Estimated by a model fitted to DFT

With ML-predicted HSE06, we obtain for La on Hf's site next to a vacancy of Si in hafnon, HfSiO4 a binding energy evaluated at mid-gap of -0.91 eV.
Calculations on a single Cr interstitial and C occupying one Hf site side by side in monoclinic HfO2 (P21/c) with estimated HSE06 yield a defect-pair binding energy for C_Hf(-2) + Cr_i(-1) → C_Hf–Cr_i(-3) of 2.79 eV.
Calculations on B on La's site next to Be on La's site in hexagonal La2O3 (P-3m1) with ML-estimated HSE06 yield an equilibrium binding energy at the conduction band's bottom of -0.14 eV.
Calculations on N on the C sublattice immediately neighbouring an extra O atom between lattice sites in 3C-SiC with surrogate HSE06 yield a stabilization energy of the pair in N_C(+1) + O_i(0) → N_C–O_i(+1) of 0.3 eV.
Calculations on a nearest-neighbor pair of the Zr vacancy and substitutional S on the O sublattice in baddeleyite (ZrO2) with surrogate HSE06 yield an equilibrium binding energy at mid-gap of 2.87 eV.
With ML-estimated HSE06, we obtain for B on Al's site next to P on Al's site in θ-Al2O3 (C2/m) (remark: shallow levels aren't counted) a ε(0/-2) − E_V of 5.73 eV.
Calculations on N in place of one O atom beside substitutional Mg on the Ge sublattice in quartz-type GeO2 with estimated HSE06 yield a pair binding energy (Mg_Ge(0) + N_O(+1) → Mg_Ge–N_O(+1)) of 3.04 eV.
Calculations on a vacancy of N next to interstitial Mn in wurtzite AlN with estimated HSE06 yield a binding energy (positive if they attract) (between neutral defects) of 2.18 eV.
With ML-HSE06, we obtain for a nearest-neighbor pair of a copper interstitial and rhenium in place of one silicon atom in α-quartz SiO2 a binding energy of the neutral pair of 2.64 eV.
Calculations on the N_Sb-S_Sb complex in zinc-blende GaSb with ML-estimated HSE06 (remark: shallow levels aren't counted) yield a transition level above valence band (+1/-1) of 0.67 eV.
Calculations on Hf atom at an interstitial site, q = +2 in Sc2O3 (Ia-3) (bixbyite) with ML-predicted r2SCAN yield a migration barrier of 2.2 eV.
Calculations on the Na_Mg substitutional defect next to the Zr-on-Mg substitution in B1 MgO with surrogate HSE06 yield a defect-pair binding energy for Na_Mg(-1) + Zr_Mg(0) → Na_Mg–Zr_Mg(-1) of 0.12 eV.
With ML-HSE06, we obtain for a complex of Mg substituting for Si and an extra, interstitial N atom in zinc-blende SiGe (an ordered alloy) (remark: shallow levels aren't counted) a position of the +1/0 level above the VBM of 0.04 eV.
Calculations on O on the N site beside Hf at a Ga site in wurtzite GaN with ML-estimated HSE06 yield a neutral complex dissociation energy of -0.25 eV.
With ML-estimated HSE06, we obtain for interstitial F next to interstitial Ni in diamond-cubic Ge an energy released by the reaction F_i(+1) + Ni_i(0) → F_i–Ni_i(+1) of 0.21 eV.
With ML-predicted HSE06, we obtain for the Sc_C-V_C complex in diamond (C) a charge-neutral pair binding energy of 8.62 eV.
Calculations on N at an As site paired with a missing Al atom in cubic AlAs with ML-HSE06 (remark: shallow levels aren't counted) yield a ε(0/-1) above the valence band maximum of 0.46 eV.
With ML-r2SCAN, we obtain for Cd on Ga moving with a neighbouring V_Ga in the -4 charge state in GaAs (zinc-blende) an energy barrier for diffusion (excluding formation) of 2.05 eV.
Calculations on As on the In site paired with Se substituting for P in zinc-blende InP (F-43m) with ML-estimated HSE06 yield a binding energy of the pair in charge state +2 of -0.3 eV.
Calculations on vacancy-mediated Lu_C (V_C partner) in TaC (Fm-3m) (rock-salt) with estimated r2SCAN yield an energy barrier for diffusion (excluding formation) of 4.68 eV.
With estimated HSE06, we obtain for one Ag atom in place of a host Ga atom and Ge occupying one Ga site side by side in monoclinic Ga2O3 a stabilization energy of the pair in Ag_Ga(0) + Ge_Ga(+1) → Ag_Ga–Ge_Ga(+1) of 0.21 eV.
With ML-r2SCAN, we obtain for Mo_Zn with a neighbouring V_Zn, q = 0 in zinc-blende ZnSe a migration energy of 1.74 eV.
Calculations on the first-neighbour pair formed by the Sr_B substitutional defect and substitutional Si on the B site in h-BN (P63/mmc) with ML-predicted HSE06 yield an association energy for Si_B(+1) + Sr_B(0) → Si_B–Sr_B(+1) of 0.96 eV.
With ML-estimated HSE06, we obtain for a complex of substitutional silver on the silicon sublattice and indium at a silicon site in diamond cubic Si (remark: shallow levels aren't counted) a ε(+1/0) referenced to the valence band edge of 0.17 eV.